Estimated by a model fitted to DFT

Formula, Symmetry, Case, Method, Remark, Result
GaN, -, Cu–Cd defect pair (CuGa–CdGa), ML-predicted DFT-HSE06, shallow levels aren't counted, (2−/3−) defect level above the top of the valence band 2.39 eV
monoclinic HfO₂, P2₁/c, F–Li defect pair (Fᵢ–Li_Hf), ML-predicted DFT-HSE06, shallow levels aren't counted, (1−/2−) defect level above the top of the valence band 1.43 eV
θ-Al₂O₃, -, I–F defect pair (IO–FO), ML-DFT-HSE06, shallow levels aren't counted, (0/2−) defect level below the bottom of the conduction band 0.07 eV